Formula; Space group; Method; Debye temperature from the mean phonon frequency [K]
Ca2AgAuO4; C2/m; ML-r2SCAN meta-GGA; 548